{"compound": "crystalline Nb₃Cr/a-HfO₂ interface", "method": "ML-r²SCAN", "remark": "a learned potential made the glass", "unrelaxed work of adhesion [J m-2]": 3.07}